Machine-learning estimates for known or invented materials

ML-DFT-r2SCAN run on HfSi/GaN(0001) metal-semiconductor junction finished: interface energy per unit area = 0.38 J/m^2
ML-DFT-r2SCAN run on MoSi₂/AlSb(110) metal-semiconductor junction finished: interface energy per unit area = 1.83 J/m^2
ML-DFT-r2SCAN run on RhPb₂/AlSb(001) metal-semiconductor junction finished: interface energy per unit area = 0.33 J/m^2
ML-DFT-r2SCAN run on ErS/ZnSe(110) metal-semiconductor junction finished: interface energy per unit area = -0.53 J/m^2
ML-DFT-r2SCAN run on W5Si3 on ZnO(000-1) finished: interface energy per unit area = 0.34 J/m^2
ML-DFT-r2SCAN run on HfSi/InP(001) metal-semiconductor junction finished: interface energy per unit area = 0.55 J/m^2
ML-DFT-r2SCAN run on TaNi₂/InP(110) metal-semiconductor junction finished: interface energy per unit area = 0.72 J/m^2
ML-DFT-r2SCAN run on Ir2Si on InAlAs2(001) finished: interface energy per unit area = 0.95 J/m^2
ML-DFT-r2SCAN run on CaSi/In₂AsP(110) metal-semiconductor junction finished: interface energy per unit area = -0.52 J/m^2
ML-DFT-r2SCAN run on ZrVSi/GaSb(110) metal-semiconductor junction finished: interface energy per unit area = 0.60 J/m^2
ML-DFT-r2SCAN run on PdSi/InAlP₂(110) metal-semiconductor junction finished: interface energy per unit area = 0.79 J/m^2
ML-DFT-r2SCAN run on CrSi on Si(001), with segregated Ga finished: interface energy per unit area = 1.62 J/m^2
ML-DFT-r2SCAN run on Mn₅Si₃/Si(111) metal-semiconductor junction finished: interface energy per unit area = 2.45 J/m^2
ML-DFT-r2SCAN run on PtGa₂/ZnTe(001) metal-semiconductor junction finished: interface energy per unit area = 0.81 J/m^2
ML-DFT-r2SCAN run on Ru₂Si/6H-SiC(0001) metal-semiconductor junction finished: interface energy per unit area = 1.49 J/m^2
ML-DFT-r2SCAN run on Re/6H-SiC(0001) metal-semiconductor junction finished: interface energy per unit area = 1.92 J/m^2